VIr₂Rh (P4/mmm) / ML-DFT-r2SCAN / reflectance (λ = 550 nm) 71 %
Mg₂CrPt₉ (P4/mmm) / ML-DFT-r2SCAN / reflectance (λ = 550 nm) 66 %
YBa2Mg (Immm) / ML-DFT-r2SCAN / reflectance (λ = 550 nm) 52 %
Sb₆VSn (Cmmm) / ML-DFT-r2SCAN / reflectance (λ = 550 nm) 66 %